Compound  Space group  Case  Method  Remark  Result
LaInAl  C2  -  ML-DFT-r2SCAN  -  interband ε2 at 2 eV 19.9
hexagonal Pt2Ge (10-11)/monoclinic magnesium molybdate (110) Schottky contact  -  -  ML-r2SCAN+rVV10 with HSE06 band edges  this method failed a lab check  p-SBH 3.57 eV
tetragonal Al4MgCa2Ge3  P-4m2  -  ML-DFT-r2SCAN  -  reflectance at a wavelength of 633 nm 56.4 %
P-4m2 InGaAs2(100) [zincblende (110)] on I4/m Ba2CaWO6(112)  -  -  ML-r2SCAN+rVV10  -  shortest film–substrate distance 1.96 Å
CaGaSiO4F  C2/c  F vacancy, in the growth that favours it most  ML-r2SCAN with HSE06 band edges  further charges may be stable  E_f(q = +1, EF = E_VBM) -2.59 eV
trigonal Hf2ScTlSe6  P-31m  -  ML-DFT-r2SCAN  -  D_calc 6.12 g/cm³
RbGe3Sb3  Pnma  -  ML-DD-r2SCANH with spin-orbit coupling  -  bandgap difference (lowest direct − fundamental, DD-r2SCANH) 0.047 eV
Y2AlSn2Ru  I4/mmm  -  ML-DFT-r2SCAN  -  interband ε2 at 5 eV 9.4
monoclinic AlHTe  C2/m  -  ML-r2SCAN+rVV10 shifted to the HSE06 gap  -  absorption threshold for vertical transitions at α = 10 μm⁻¹ 3.85 eV
Lu5Si3/InGaAs2 (001) Schottky contact  -  -  ML-r2SCAN with HSE06 band edges  this method failed a lab check  p-SBH 0.83 eV
tetragonal Zr20SbS36  I4mm  -  ML-DFT-r2SCAN  -  D_calc 4.08 g/cm³
monoclinic AlIr4La4  C2/m  -  ML-DFT-r2SCAN  -  C44 19.5 GPa